Machine-learning estimates, not calculations

estimated r²SCAN+rVV10 predicts that β-Mn-type Mo3Al2C(100) on top of bcc Li(110) has an ideal work of separation of 2.42 J/m². estimated r²SCAN+rVV10 gives a V(110)/WSi2(001) stack (remark: this method has passed no lab check, and failed one on pairs that react) an ideal work of separation of 4.81 J/m². estimated r²SCAN+rVV10 gives cubic MgAg(100) on top of cubic Fe(110) an ideal work of separation of 2.8 J/m². estimated r²SCAN+rVV10 predicts that L12 ScRh3(100) on top of FeB-type ZrGe(110) has an ideal work of separation of 4.19 J/m². estimated r²SCAN+rVV10 predicts that rock-salt NdTe(100) on top of cubic Nb3Al2C(100) has an ideal work of separation of 1.82 J/m². estimated r²SCAN+rVV10 gives Pm-3m Fe4N(111) on P-3m1 TiS2(0001) (remark: this method failed a lab check: work of separation) an ideal work of separation of 2.28 J/m². estimated r²SCAN+rVV10 gives orthorhombic VB(111) on top of orthorhombic YSi(001) an ideal work of separation of 2.59 J/m². estimated r²SCAN+rVV10 predicts that rhombohedral PtTe(0001) on top of trigonal MgBr2(0001) (remark: this method failed a lab check: work of separation) has an ideal work of separation of 0.25 J/m². estimated r²SCAN+rVV10 predicts that Ce(111) on B-ended ReB2(0001) (rhenium diboride structure) (remark: this method has passed no lab check, and failed one on pairs that react) has an ideal work of separation of 3.74 J/m². estimated r²SCAN+rVV10 gives monoclinic Ni3Sn4(100) on top of trigonal SnS2(0001) (remark: this method failed a lab check: work of separation) an ideal work of separation of 1.28 J/m². estimated r²SCAN+rVV10 gives P-3m1 AgScSe2(0001) on Pmn21 Ag3PS4(010) an ideal work of separation of 0.84 J/m². estimated r²SCAN+rVV10 predicts that trigonal Ti2O(0001) on top of hexagonal SrPd5(10-10) has an ideal work of separation of 5.14 J/m². estimated r²SCAN+rVV10 predicts that trigonal GaPO4(0001) on top of α-Cr2O3(0001) has an ideal work of separation of 3.01 J/m². estimated r²SCAN+rVV10 predicts that Ba(110) on Pb-ended PbTiO3(100) (tetragonal perovskite structure) (remark: this method failed a lab check: a work of adhesion's change between two substrates) has an ideal work of separation of 0.88 J/m². estimated r²SCAN+rVV10 predicts that tetragonal Sn(101) on top of orthorhombic SrCaSi(100) (remark: this method failed a lab check: work of separation) has an ideal work of separation of 1.48 J/m². estimated r²SCAN+rVV10 predicts that D022 NbGa3(101) on top of cubic ZrRh3(100) has an ideal work of separation of 4.25 J/m². estimated r²SCAN+rVV10 predicts that hexagonal Sc5Si3(0001) on top of tetragonal MoSi2(110) has an ideal work of separation of 2.98 J/m². estimated r²SCAN+rVV10 predicts that chalcopyrite CuInTe2(001) on top of sodalite-type Ca4Al6O13(100) has an ideal work of separation of 0.81 J/m². estimated r²SCAN+rVV10 predicts that cubic CoAl(100) on top of rhombohedral TlBiS2(01-12) (remark: this method failed a lab check: work of separation) has an ideal work of separation of 2.97 J/m². estimated r²SCAN+rVV10 gives orthorhombic BaCl2(001) on top of orthorhombic GeSe(100) an ideal work of separation of 0.33 J/m². estimated r²SCAN+rVV10 predicts that cubic LaNi2(111) on top of orthorhombic RuSb2(110) (remark: this method failed a lab check: work of separation) has an ideal work of separation of 2.29 J/m². estimated r²SCAN+rVV10 gives a CuZn(110)/baddeleyite-structured ZrO2(111) stack (remark: this method failed a lab check: a work of adhesion's change between two substrates) an ideal work of separation of 0.9 J/m². estimated r²SCAN+rVV10 predicts that cubic Na2S(111) on top of tetragonal TlSe(100) has an ideal work of separation of 0.26 J/m². estimated r²SCAN+rVV10 gives cubic Ca(111) on top of hexagonal ScTe(10-10) an ideal work of separation of 0.9 J/m². estimated r²SCAN+rVV10 predicts that cubic LaSn3(110) on top of fcc Cu(110) has an ideal work of separation of 2.17 J/m². estimated r²SCAN+rVV10 predicts that P42/mnm MgF2(100) on P21/c La2Si2O7(001) has an ideal work of separation of 0.9 J/m². estimated r²SCAN+rVV10 gives I4/mmm Ba2ZnN2(001) on F-43m GaSb(100) an ideal work of separation of 1.54 J/m². estimated r²SCAN+rVV10 gives Nb(110) on MgSiN2(100) (β-NaFeO2 structure) (remark: this method failed its lab check) an ideal work of separation of 2.63 J/m². estimated r²SCAN+rVV10 predicts that cubic Ir(111) on top of rhombohedral ZnTiO3(0001) (remark: this method failed a lab check: work of separation) has an ideal work of separation of 1.31 J/m². estimated r²SCAN+rVV10 predicts that Rh(111) on SrF2(111) (fluorite structure) (remark: this method failed a lab check: a work of adhesion's change between two substrates) has an ideal work of separation of 0.64 J/m². estimated r²SCAN+rVV10 gives A15 Nb3Au(111) on top of trigonal CaZn2As2(0001) (remark: this method failed a lab check: work of separation) an ideal work of separation of 2.8 J/m². estimated r²SCAN+rVV10 predicts that cubic TmMg(100) on top of orthorhombic V6Si5(010) has an ideal work of separation of 3.36 J/m².